1. ZnTaNbO6(010) [#8]: an ML model of the study of adsorption in HSE06 (starting from r2SCAN's structures) adsorption energy of S by HSE06 0.25 eV
2. Zr3AlN(310) [#221]: ML-RPBE adsorption energy of OH by RPBE -2.01 eV
3. ScNbN2 [Fd-3m], (110) surface: ML-BEEF-vdW, on RPBE's structures adsorption energy of O by BEEF-vdW -1.96 eV
4. NbFePd6(103) [#123]: ML-RPBE adsorption energy of CO by RPBE -1.15 eV